Estimates, from a fitted model

# ML-estimated volume per atom [Å³]; ML-estimated elastic modulus [GPa]; ML-estimated thermal conductivity [W/m·K]
Er2SnPd2: 21, 97, 18
SrCdO2: 14.7, 138, 4.1
H₁₀C₃.₆₈Ge₀.₃₂INO: 11.0, 13.7, 1.2
TmCuMo2O8: 13.3, 91, 2.0
Rb₂SbH₃F₂: 19.7, 18.5, 1.3
TaCd3: 19.4, 133, 43
Mo₃As₃AgO₁₆: 13.5, 74, 2.0
CuP₄H₈C₆Cl₂: 13.4, 18.4, 2.4